# Predictions of a model fitted to DFT for real and hypothetical materials (not simulated directly)

We ran an ML model of a dielectric-dependent hybrid with spin–orbit coupling on K0.5Ag0.5Ta0.75Nb0.25O3/LaSc0.75In0.25O3 on LaScO3(001) (remark: this method failed a lab check) and found that its electron barrier from the first layer into the second is 2.93 eV.
When Ti3Cu4 on a 6H-SiC(0001) substrate is calculated with ML-r2SCAN with HSE06 band edges (remark: this method failed a lab check), the electron barrier is 0.94 eV.
When PdSn3 on Si(110), with segregated Sn is calculated with ML-r2SCAN with HSE06 band edges (remark: this method failed a lab check), the electron barrier is 0.64 eV.
When tetragonal CaGd2Mg2Si3O12 (I4_1/acd, no. 142) is calculated with ML-r²SCAN, the electronic permittivity by r2SCAN is 3.36.
We ran ML-r²SCAN on orthorhombic NaDyHgTe3 (sodium dysprosium mercury telluride) (Cmcm, no. 63) and found that its energy of formation is -1.06 eV per atom.
We ran ML-HSE on a-As25Sb11Te42S22 (at.%) (remark: a learned potential made the glass) and found that its estimated gap without tail states is 1.54 eV.
When V on Ga2AsSb(001) is calculated with ML-r2SCAN with HSE06 band edges (remark: this method failed a lab check), the electron barrier is 0.16 eV.
We ran ML-r2SCAN+rVV10 on a Td-MoTe2 contact to single-layer PtS2 and found that its unrelaxed work of separation is 0.29 J/m².